Within ML-r²SCAN+rVV10, a dilute Rh solute in As [R-3m] is found to have an impurity solution energy relative to its pure element of 0.00 eV.
A dilute Si solute in Al [I41/amd] was studied in ML-r²SCAN, where its impurity solution energy relative to its pure element equals 0.62 eV.
A dilute Ru impurity in face-centered cubic palladium was studied in ML-r²SCAN, where its impurity solution energy relative to its pure element equals 0.49 eV.
A dilute Mn solute in Zr [P63/mmc] was studied in ML-r²SCAN, where its impurity solution energy relative to its pure element equals 0.36 eV.
Within ML-r²SCAN, a dilute Ru impurity in platinum [Fm$\bar{3}$m] is found to have an impurity solution energy relative to its pure element of -0.08 eV.
Within ML-r²SCAN, a dilute Y solute in Rh [I41/amd] is found to have an impurity solution energy relative to its pure element of -1.21 eV.
A dilute Sb impurity in magnesium metal [P4$_{1}$32] was studied in ML-r²SCAN, where its impurity solution energy relative to its pure element equals -0.54 eV.
Within ML-r²SCAN, a dilute V impurity in tin [I4$_{1}$/amd] is found to have an impurity solution energy relative to its pure element of 0.86 eV.
Within ML-r²SCAN, a dilute O impurity in fcc elemental silver is found to have an impurity solution energy relative to its pure element of 0.31 eV.
Within ML-r²SCAN, a dilute Nb impurity in yttrium [P6$_{3}$/mmc] is found to have an impurity solution energy relative to its pure element of 1.20 eV.
Within ML-r²SCAN, a dilute Ag impurity in tantalum metal [Im$\bar{3}$m] is found to have an impurity solution energy relative to its pure element of 1.00 eV.